None of the values below was calculated or measured; each is a machine-learned estimate of what the named method would yield. Some random noise has been added.

For the Na-N pair (Na<sub>i</sub>–N<sub>i</sub>) in monoclinic HfO<sub>2</sub>, the binding energy of the complex for neutral pair from neutral constituents (energy cost of separating the pair) at the ML-DFT-HSE06 level of theory is 3.9 eV.
Next is Ca on Ga's site next to interstitial C in wurtzite GaN (P63mc), where ML-DFT-HSE06 puts the binding energy (positive if they attract) (between neutral defects) at 1.76 eV.
According to ML-DFT-HSE06, the defect-defect binding energy for one gallium atom in place of a host W atom and an empty Se lattice site on neighbouring sites in 1L WSe$_{2}$ (remark: all defects neutral) equals 1.3 eV.
With the ML-DFT-HSE06 functional, the binding energy (neutral defects, energy cost of separating the pair) for Al on Ga's site next to interstitial Hf in zinc-blende GaP (F-43m) works out to 0.2 eV.
